* V4OCl6 in P63mc: ML-r2SCAN+rVV10 (remark: without LO-TO splitting) highest-frequency Γ mode without LO–TO splitting 517 cm-1
* Al₀.₁₈₇₅In₀.₈₁₂₅Sb–Al₀.₄₃₇₅In₀.₅₆₂₅Sb heterointerface on Zn₀.₁₈₇₅Cd₀.₈₁₂₅Te(001): ML-HSE06 + SOC (remark: this method failed a lab check) conduction band offset ΔEc (positive if lower in In₀.₈₁₂₅Al₀.₁₈₇₅Sb) 0.27 eV
* ZrTiNi in P4/nmm, Ni and Zr on each other's sites, charge: 0: ML-r2SCAN antisite pair formation energy (nearby sites) 2.42 eV
* amorphous La₀.₄₄Ta₀.₃₃Mg₀.₁₃Si₀.₁O₁.₈₁₅: ML-r2SCAN+rVV10 (remark: a learned potential made the glass) density 6.46 g/cc
* amorphous La₀.₆₉Si₀.₁₈Ti₀.₁₃O₁.₆₅₅: ML-HSE06 (remark: a learned potential made the glass) estimated E_gap (incl. tail states) 4.96 eV
* orthorhombic barium metatantalate in No. 62: ML-r2SCANh electronic dielectric constant 4.32
* Cu5Y13O24 in I-4m2: ML-r2SCAN+U formation energy from the elements -3.16 eV/atom
* tetragonal CaHo₂PdO₅ in No. 127, neutral point defect V_Ca, Ca-rich: ML-r2SCAN defect formation energy 7.28 eV
* monoclinic CsBi₃S₅ in No. 14: ML-r2SCAN electronic dielectric constant 8.6
* rhombohedral LiCr₃Cl₈ in No. 166: ML-HSE06 estimated electronic band gap 0.00 eV
* NiPt2Si2 in P4/nmm, (112) surface: ML-r2SCAN r2SCAN-calculated oxygen adsorption energy ΔE_O -0.44 eV
* LaCuO₃(011̄2) on top of CaPtO₃(110): ML-r2SCAN+rVV10 with HSE06 band edges (remark: this method failed a lab check) electron injection barrier 2.31 eV